| Compound | Space group | System | Functional | Remark | Result |
|---|---|---|---|---|---|
| Cu₃GePd₆Pt₂ | C2 | - | ML-r2SCAN | - | room-temperature resistivity 13 μΩ-cm |
| Ca2Sc6Cd3Fe4O20 | P21212 | - | ML-r2SCAN+U | without LO-TO splitting | highest-frequency Γ mode without LO–TO splitting 718 cm^-1 |
| ordered Sr₀.₂₅Ca₀.₇₅MnBeP₂ | R-3 | - | ML-r2SCAN | - | average electron effective mass 1.1 m0 |
| W₃Bi₃Ag₃Ga₂Mg₃O₂₁ | C2/m | - | ML-HSE06 | - | predicted band gap 3.3 eV |
| AlSr₂Fe₃(201) surface | Cmmm | - | ML-PBEsol | - | E_surf 0.8 J/m^2 |
| LiBS2 | P1 | B on S's site, in the growth that favours it most | ML-r2SCAN with HSE06 band edges | further charges may be stable | defect formation energy E^f for a mid-gap Fermi level 3.9 eV |
| Ra2ZnP2 | Ibam | - | ML-r2SCAN+rVV10 | - | bulk modulus B 43 GPa |
| MnCeAsO | P4/nmm | - | ML-r2SCAN | - | predicted band gap 0.2 eV |